Machine-learning estimates, not calculations

Within ML-estimated HSE06, Ga substituting for Zn in the first coordination shell of the Na_Zn substitutional defect in InGaZnO4 [P2/m] (an ordered alloy) is found to have a binding energy in the neutral charge state of 3.04 eV.